Machine-learning estimates, not calculations

Diffusion of the Te(S)-v(S) complex in zinc-blende ZnS [F-43m, No. 216] (q=+2) was studied in surrogate r2SCAN, where its migration barrier equals 2.06 eV. Within ML-HSE06, the Li(i)-H(i) complex in Si is found to have a binding energy (positive if they attract) (between neutral defects) of 1.59 eV. The Si(La)-Al(La) complex in hexagonal La2O3 was studied in surrogate HSE06, where its binding energy (positive if they attract) (Fermi level at mid-gap) equals 0.32 eV. Within estimated HSE06, B on C's site next to Ga on C's site in 3C-SiC [F-43m] is found to have a binding energy (positive if they attract) (between neutral defects) of 1.25 eV. N on S's site next to Sr on Mo's site in 2H-MoS2 [P63/mmc] was studied in ML-estimated HSE06, where its binding energy (positive if they attract) (Fermi level at the valence band's top) equals 0.94 eV. Within estimated HSE06, the Mn(i)-Se(O) complex in rutile SnO2 [P42/mnm, No. 136] is found to have a binding energy (positive if they attract) (Se_O(0) + Mn_i(+3) → Se_O–Mn_i(+3)) of 0.34 eV. Within ML-HSE06, the Mg(Al)-As(Al) complex in AlN is found to have a binding energy (positive if they attract) (between neutral defects) of 3.11 eV. The Ge(Si)-Cd(Si) complex in beta-Si3N4 was studied in ML-estimated HSE06, where its binding energy (positive if they attract) (Cd_Si(0) + Ge_Si(0) → Cd_Si–Ge_Si(0)) equals 0.07 eV. Within ML-HSE06, the Re(Mg)-Ag(Mg) complex in MgO (remark: shallow levels aren't counted) is found to have a transition level above valence band (+1/0) of 3.86 eV. The v(O)-Se(O) complex in ZnO was studied in ML-HSE06, where its binding energy (positive if they attract) (Se_O(0) + v_O(+2) → Se_O–v_O(+2)) equals 0.29 eV. Interstitial Cr diffusion in orthorhombic Si2N2O [Cmc21, No. 36] (q=0) was studied in surrogate r2SCAN, where its migration barrier equals 0.51 eV. Zr on Hf's site next to interstitial Ni in HfO2 [Pca21] was studied in ML-predicted HSE06, where its binding energy (positive if they attract) (Zr_Hf(0) + Ni_i(-1) → Zr_Hf–Ni_i(-1)) equals 0.23 eV. The v(Hf)-Na(Zr) complex in ZrHfO4 [Pc, No. 7] (alloy with ordered site occupancy) was studied in ML-estimated HSE06, where its binding energy (positive if they attract) (Na_Zr(-3) + v_Hf(-1) → Na_Zr–v_Hf(-4)) equals 0.39 eV. Within ML-HSE06, Be on Ge's site next to Sb on Si's site in zinc-blende SiGe [F-43m] (an ordered alloy) is found to have a binding energy (positive if they attract) (Fermi level at mid-gap) of 1.02 eV. Within surrogate HSE06, interstitial Mn diffusion in rutile GeO2 [P42/mnm, No. 136] (q=+3) is found to have a migration barrier of 0.91 eV. The v(B)-Ge(B) complex in cubic BAs was studied in estimated HSE06, where its binding energy (positive if they attract) (Fermi level at the valence band's top) equals 0.4 eV. Interstitial Mo diffusion in rutile TiO2 [P42/mnm, No. 136] (q=+6) was studied in estimated r2SCAN, where its migration barrier equals 1.3 eV. Zr migration by the interstitial mechanism in GaN [P63mc] (wurtzite, charge +2) was studied in estimated r2SCAN, where its migration barrier equals 1.8 eV. Within ML-HSE06, Mg on La's site next to Si on Al's site in rhombohedral LaAlO3 [R-3c] is found to have a binding energy (positive if they attract) (Mg_La(+1) + Si_Al(+1) → Mg_La–Si_Al(+2)) of 0.05 eV. In on Zn's site next to interstitial Na in ZnTe [F-43m] was studied in ML-predicted HSE06, where its binding energy (positive if they attract) (Fermi level at the conduction band's bottom) equals -0.02 eV. Within surrogate HSE06, the Y(Zr)-Ti(Zr) complex in zircon (ZrSiO4) is found to have a binding energy (positive if they attract) (Ti_Zr(0) + Y_Zr(0) → Ti_Zr–Y_Zr(0)) of 0.3 eV. Within estimated HSE06, Ga on Si's site next to Sn on Si's site in α-quartz SiO2 [P3221] (remark: shallow levels aren't counted) is found to have a transition level below conduction band (-1/-2) of 0.49 eV. Within ML-HSE06, the F(i)-F(O) complex in β-Ga2O3 [C2/m, No. 12] is found to have a binding energy (positive if they attract) (between neutral defects) of 3.97 eV. Within surrogate HSE06, the Y(Al)-Si(O) complex in alpha-Al2O3 is found to have a binding energy (positive if they attract) (Si_O(+1) + Y_Al(0) → Si_O–Y_Al(+1)) of 0.8 eV.